Machine-learning estimates, not calculations

Within surrogate HSE06, Al occupying one Si site paired with Se on the C sublattice at nearest-neighbour distance in 4H-SiC is found to have a binding energy (Fermi level at mid-gap) of 1.37 eV.